Machine-learning estimates, not calculations

1. wurtzite AlN in P63mc, O on the N site paired with a C_i interstitial: ML-HSE06 pair binding energy for a Fermi level at mid-gap 0.7 eV
2. α-Al2O3 in R-3c, Cl-on-O substitution next to one As atom in place of a host Al atom: estimated HSE06 fixed-charge binding energy (q = -3) 2.22 eV
3. 3C-SiC, Al atom occupying a Si site next to Ge replacing a C atom: ML-predicted HSE06 stabilization energy of the pair in Al_Si(0) + Ge_C(+1) → Al_Si–Ge_C(+1) 0.92 eV
4. polar orthorhombic HfO₂ in Pca2₁, orthorhombic, defect pair of the vanadium interstitial and a tin substitutional on hafnium: ML-estimated HSE06 binding energy (positive if they attract) (between neutral defects) 0.4 eV